A fitted model's guesses for materials that may not exist (not calculations).

With ML-r2SCAN+U shifted to the HSE06 gap, we obtain for F5K2Sc (No. 12) a refractive index at 589 nm of 1.42.